# Estimates from a network trained on simulations for possibly hypothetical materials (not calculations)

AlHg₂AgN₄ in I-4
functional: ML-r2SCAN+rVV10
estimated band gap: 0.0 eV

InScN2 in I-42d, N vacancy
functional: ML-r2SCAN with HSE06 band edges
remark: further charges may be stable
transition level above valence band (+1/0): 2.3 eV

S₃V in Pm-3m
functional: ML-r2SCAN, from the Fermi surface
mean plasma frequency: 4.6 eV

antimony in Cmce, isolated Ca impurity
functional: ML-r2SCAN+rVV10
heat of solution from its element: -1.4 eV

film of HfBa on a-HfO₂
functional: ML-DFT (r2SCAN)
remark: a learned potential made the glass
unrelaxed work of separation: 2.4 J/m²

ML PbI₂/Sn (100) interface
functional: ML-r2SCAN+rVV10 with HSE06 band edges
remark: this method failed a lab check
electron barrier: -0.1 eV

film of crystalline Nb₃Al on a-Al₂O₃, with 7 O/nm² at the interface
functional: ML-DFT (r2SCAN)
remark: a learned potential made the glass
unrelaxed work of separation: 1.9 J/m²

Cs2ReO3Br3 in Pnma, (001) surface, from the bulk band edges
functional: ML-r2SCAN+rVV10
ionization potential: 6.1 eV

Al0.3125Ga0.6875As0.0625Sb0.9375/AlP0.125Sb0.875 on GaSb(110)
functional: ML-HSE06 + SOC
remark: this method failed a lab check
hole barrier from the first layer into the second: 0.4 eV

NbRb₂F₇(001) slab in P2₁/c
functional: ML-DFT (r2SCAN)
surface energy: 0.2 J/m²

ZrY₂ZnO₆ in R-3
functional: ML-hybrid DFT (HSE06)
electronic permittivity: 4.0

HfO(NO3)2 in P21/m, Hf migration by the interstitial mechanism, charge: 1, path: the easiest
functional: ML-HSE06 on a learned potential's paths
migration barrier: 1.9 eV